Task: estimate the ML-r2SCAN with HSE06 band edges result for Na on Sr's site in Sr3WO6 (space group R-3) (in the growth that favours it most) (remark: further charges may be stable).
Answer: defect formation enthalpy with the Fermi energy at midgap 0.48 eV